compound  space group  case  method  result
Y2Zr5N8(112)  C2/m  -  ML-RPBE  RPBE adsorption energy of N 0.7 eV
Ru2GeMn(011)  Pmn21  -  ML-r2SCAN  E_ads(S) from r2SCAN -2.2 eV
BaSrTi2O6 (BST 50/50)  P4/mmm  (101) facet  an ML model of the study of adsorption in HSE06+D4 (starting from r2SCAN's structures)  ΔE_ads(CO) at the HSE06-D4 level -0.5 eV
Ru5B6(130)  Cmmm  -  ML-r2SCAN  E_ads(O) from r2SCAN -1.0 eV
Pd4Au7(112)  P-1  -  ML-RPBE  RPBE adsorption energy of O 2.0 eV
CoSc2(111)  Fd-3m  -  an ML model of the study of adsorption in HSE06 (starting from r2SCAN's structures)  H adsorption energy (HSE06) -1.1 eV
Sm2Cu3Ga(0001)  P-3m1  -  ML-RPBE  RPBE adsorption energy of S -2.8 eV
WSi2 (tungsten silicide)  Pnma  (102) facet  ML-r2SCAN  E_ads(H) from r2SCAN -0.6 eV
Y3Pd4Ga4(001)  Immm  -  ML-RPBE  RPBE adsorption energy of N -0.8 eV
GeNi3(0001)  P63/mmc  -  ML-RPBE  RPBE adsorption energy of N 0.3 eV
Fe2Si (diiron silicide)  Pnma  (013) facet  ML-BEEF-vdW, on RPBE's structures  BEEF-vdW hydrogen adsorption energy E_ads -0.6 eV
TiMgO3(010)  P21/c  -  an ML model of the study of adsorption in HSE06+D4 (starting from r2SCAN+rVV10's structures)  O adsorption energy (HSE06+D4) 2.8 eV
Mg3Zr14Sc3N21(130)  Imm2  -  an ML model of the study of adsorption in HSE06+D4 (starting from r2SCAN's structures)  H adsorption energy (HSE06+D4) -0.4 eV
Zr3Ni4Si2  P-62m  (21-31) surface  ML-RPBE  adsorption energy of CO calculated with the RPBE functional -1.9 eV
LaAlO3 (lanthanum aluminum oxide)  R-3c  (10-11) facet  an ML model of the study of adsorption in HSE06+D4 (starting from r2SCAN's structures)  ΔE_ads(CO) at the HSE06-D4 level -0.6 eV
BaSc4Se8(10-14)  R-3m  -  ML-RPBE  RPBE adsorption energy of Cl -0.3 eV
NiFeTh3Y5(100)  C2/m  -  ML-BEEF-vdW, on RPBE's structures  BEEF-vdW hydrogen adsorption energy E_ads -0.8 eV
Sc2MnSi2  C2/m  (30-1) surface  ML-r2SCAN  E_ads(H) from r2SCAN -0.9 eV
Y3Sc(11-22)  P-6m2  -  an ML model of the study of adsorption in HSE06 (starting from r2SCAN+rVV10's structures)  C adsorption energy (HSE06) 0.6 eV
La2Al3Ge4(010)  Cmce  -  ML-RPBE  adsorption energy of CO calculated with the RPBE functional -0.6 eV
Cu9Hg4Be3Sn4Te20(001)  I-4  -  ML-RPBE  RPBE adsorption energy of H 0.6 eV
Ti4AuAlN2  P-6m2  (11-22) surface  ML-BEEF-vdW, on RPBE's structures  CO adsorption energy (BEEF-vdW) -2.0 eV
Ca4Pd2Pt  R-3m  (0001) surface  ML-RPBE  RPBE adsorption energy of O -1.2 eV
TiNb5C4(001)  C2/m  -  an ML model of the study of adsorption in HSE06 (starting from r2SCAN's structures)  H adsorption energy (HSE06) -1.3 eV
Li2ZnAl2S5(311)  Cm  -  ML-RPBE  RPBE adsorption energy of S 0.5 eV
Mg4Ag3Zn  R-3m  (0001) surface  ML-RPBE  RPBE adsorption energy of H 0.1 eV
Al4O5(110)  P42/nmc  -  ML-BEEF-vdW, on RPBE's structures  CO adsorption energy (BEEF-vdW) -1.0 eV
Hf6Nb6Zn6Co(11-21)  P-6m2  -  ML-RPBE  RPBE adsorption energy of N -2.6 eV
BP4O7N3  Cc  (021) surface  an ML model of the study of adsorption in HSE06 (starting from r2SCAN's structures)  OH adsorption energy (HSE06) 0.8 eV
La2PtAl6Si4(01-18)  R-3m  -  an ML model of the study of adsorption in HSE06+D4 (starting from r2SCAN's structures)  ΔE_ads(OH) at the HSE06-D4 level -1.6 eV
Mg2Zr5Be2Ge2B5(021)  Cmce  -  an ML model of the study of adsorption in HSE06 (starting from r2SCAN's structures)  S adsorption energy (HSE06) -3.0 eV
Pt3Ge2Te  Pnma  (103) surface  ML-r2SCAN  E_ads(H) from r2SCAN -0.3 eV